Machine-learning estimates, not calculations

Within ML-HSE06, the Nb-Fe pair (Nb_Hf–Feᵢ) in monoclinic hafnium oxide (remark: shallow levels aren't counted) is found to have a (0/-1) defect level above the top of the valence band of 4.45 eV.
The B-Si pair (B_Si–Si_O) in α-quartz silica (P3₂21, trigonal) was studied in surrogate HSE06 (remark: shallow levels aren't counted), where its (+3/+2) defect level above the top of the valence band equals 1.14 eV.
Within ML-HSE06, the Mg-Ta pair (Mg_Al–Ta_Al) in α-alumina (remark: shallow levels aren't counted) is found to have a (-1/-2) defect level above the top of the valence band of 7.72 eV.
The Au-S pair (Au_Ge–S_Ge) in germanium-I was studied in ML-predicted HSE06, where its association energy for neutral defects (positive if bound) equals 1.83 eV.
Within estimated HSE06, W on Zn's site next to interstitial Ni in zinc-blende ZnS (F-43m) is found to have an association energy for (W_Zn–Niᵢ)⁺² formed from W_Zn⁺² + Niᵢ⁰ (positive if bound) of 0.23 eV.
Within ML-predicted HSE06, Ag on C's site next to O on C's site in 4H-SiC (P63mc) (remark: shallow levels aren't counted) is found to have a (-1/-2) defect level above the top of the valence band of 3.06 eV.
Within ML-HSE06, the Al-Zn pair (Al_Hf–Zn_Hf) in monoclinic ordered Hf₀.₅Zr₀.₅O₂ (Pc, monoclinic) (an ordered alloy) is found to have an association energy for (Al_Hf–Zn_Hf)⁰ formed from Al_Hf⁰ + Zn_Hf⁰ (positive if bound) of 1.21 eV.
Within ML-estimated HSE06, the Cu-In pair (Cu_Ga–In_Ga) in alpha-gallium nitride (remark: shallow levels aren't counted) is found to have a (0/-1) defect level above the top of the valence band of 0.71 eV.
Within ML-predicted HSE06, the Ge-Sn pair (Ge_Hf–Sn_Si) in hafnon (hafnium silicate) is found to have an association energy for (Ge_Hf–Sn_Si)⁻² formed from Ge_Hf⁻² + Sn_Si⁰ (positive if bound) of 0.53 eV.
Migration of the Sn interstitial in ordered zinc blende In₀.₅Ga₀.₅As (q = +4) was studied in ML-HSE06, where its migration barrier equals 1.56 eV.
The Ge-F pair (Ge_Al–Fᵢ) in zinc blende aluminum arsenide was studied in ML-estimated HSE06 (remark: shallow levels aren't counted), where its (+2/0) defect level above the top of the valence band equals 0.15 eV.
Within estimated HSE06, P on Si's site next to interstitial vanadium (V, which isn't a vacancy) in diamond cubic Si (Fd-3m) is found to have an association energy for (P_Si–vanadiumᵢ)⁰ formed from P_Si⁺¹ + vanadiumᵢ⁰ + e⁻ (positive if bound) of 0.51 eV.